Output of a DFT surrogate (not simulated directly):

When KBaHfNpO6 (space group F-43m) is calculated with ML-HSE06, the predicted band gap is 2.91 eV.
When the monoclinic Ta15CoB16(110) surface (space group C2, no. 5) is calculated with ML-r²SCAN, the surface energy is 3.37 J/m².
We ran an ML model of the study of adsorption in HSE06 (starting from r2SCAN's structures) on the (311) surface of BaSrCrTaO6 (space group F-43m) and found that its adsorption energy of OH by HSE06 is -0.73 eV.
When the ordered inverse spinel MgGa2O4(001) surface (space group P4122, no. 91) (from the bulk band edges) is calculated with ML-HSE06, the ionization potential is 7.71 eV.
When Fddd TiGe2(111) on P4/nmm LiOH(001) is calculated with ML-r2SCAN+rVV10 with HSE06 band edges (remark: this method failed a lab check), the electron barrier is 3.66 eV.
When a-Si0.7Sc0.24Ti0.06O1.3N0.39 is calculated with ML-r²SCAN (remark: a learned potential made the glass), the formation energy is -2.62 eV/atom.
We ran ML-r2SCAN+rVV10 on a-Ge4Si29As36Se31 (at.%) (remark: a learned potential made the glass) and found that its density is 3.81 g/cm³.
When trigonal HgBiSb (space group P3m1, no. 156) is calculated with ML-r²SCAN, the formation energy is 0.06 eV per atom.
We ran ML-HSE06 on P4NiS8 (space group P4/mmm) and found that its predicted band gap is 2.19 eV.
We ran ML-HSE06+SOC on the interface of AlAs with CdTe grown on InAs0.375Sb0.625(001) (remark: this method failed a lab check) and found that its hole barrier from the first layer into the second is 0.11 eV.
When the tetragonal BaMgZn2Al(100) surface (space group I-4m2, no. 119) is calculated with ML-r2SCAN+rVV10, the work function is 3.32 eV.
When the triclinic BaCa3Zr3Ti3Cd2O18(001) surface (space group P1, no. 1) is calculated with ML-r²SCAN, the ionization potential is 5.44 eV.